Machine-learning estimates, not calculations

ML-predicted hybrid DFT (HSE06) predicts that a defect pair of W on the Al site and a vanadium interstitial defect in alpha-alumina (R-3c, rhombohedral) (remark: shallow levels aren't counted) has a transition level (+6/+5) above E$_{v}$ of 1.31 eV. ML-estimated hybrid DFT (HSE06) predicts that the Ba-Ba pair (BaZr–BaZr) in ordered Hf$_{0.5}$Zr$_{0.5}$O$_{2}$ (Pc, monoclinic) (ordered alloy structure) (remark: shallow levels aren't counted) has a donor level (+1/0) above E$_{v}$ of 0.72 eV. ML-hybrid DFT (HSE06) gives the F-Ga pair (F$_{N}$–Ga$_{i}$) in wurtzite gallium nitride (remark: shallow levels aren't counted) a transition level (+3/+1) above E$_{v}$ of 1.95 eV. ML-predicted hybrid DFT (HSE06) gives the Cr-Ni pair (Cr$_{i}$–Ni$_{i}$) in m-hafnium oxide (remark: shallow levels aren't counted) a transition level (+5/+4) above E$_{v}$ of 1.61 eV.